Within ML-hybrid DFT (HSE06), the (101) surface of Rb2AgF5 (space group P4/mmm) (from the bulk band edges) is found to have an ionization potential of 7.6 eV.
The (213) surface plane of Zn2CoGaS4 (space group No. 121) (from the bulk band edges) was studied in ML-hybrid DFT (HSE06), where its ionization potential equals 6.5 eV.
Within ML-r²SCAN+U, the (100) surface of Mg2PO4 (space group I41/amd) (from the bulk band edges) is found to have an ionization potential of 4.9 eV.
Within ML-DFT (r2SCAN), the (11-20) surface of Sr3Te2O9 (space group R-3c) (from the bulk band edges) is found to have an ionization potential of 5.2 eV.
Within ML-hybrid DFT (HSE06), the (24-1) surface of P6H6Cl2FeN2S2 (space group C2/c) (from the bulk band edges) is found to have an ionization potential of 5.7 eV.
Within ML-hybrid DFT (HSE06), the (11-20) surface plane of AcLaSi3O9 (space group No. 186) (from the bulk band edges) is found to have an ionization potential of 8.1 eV.
Within ML-hybrid DFT (HSE06), the (001) surface of K6CrS4 (space group P-1) (from the bulk band edges) is found to have an ionization potential of 2.3 eV.
The (101) surface of Ba2Ag2Sn2GeAs2O13 (space group Pm) (from the bulk band edges) was studied in ML-DFT (r2SCAN), where its ionization potential equals 5.1 eV.
Within ML-hybrid DFT (HSE06), the (010) surface plane of Li3NbO4 (lithium orthoniobate) (space group No. 31) (from the bulk band edges) is found to have an ionization potential of 7.6 eV.
The (001) surface plane of Sb2Ag2CoF12 (space group No. 2) (from the bulk band edges) was studied in ML-hybrid DFT (HSE06), where its ionization potential equals 7.1 eV.
Within ML-hybrid DFT (HSE06), the (100) surface of Ba2GeP2 (space group P21/c) (from the bulk band edges) is found to have an ionization potential of 3.0 eV.
Within ML-DFT (r2SCAN), the (001) surface plane of Mg(BH4)2 (magnesium borohydride) (space group No. 70) (from the bulk band edges) is found to have an ionization potential of 8.1 eV.
The (11-20) surface plane of BeInAsSe (space group No. 160) (from the bulk band edges) was studied in ML-r²SCAN+rVV10, where its ionization potential equals 5.0 eV.
Within ML-hybrid DFT (HSE06), the (010) surface of ZnTa2N4 (space group Ima2) (from the bulk band edges) is found to have an ionization potential of 5.8 eV.
The (011) surface plane of Bi4Ti9O18 (space group No. 2) (from the bulk band edges) was studied in ML-r²SCAN+U, where its ionization potential equals 4.4 eV.
Within ML-hybrid DFT (HSE06), the (101) surface plane of NaBiF4 (sodium bismuth fluoride) (space group No. 141) (from the bulk band edges) is found to have an ionization potential of 7.8 eV.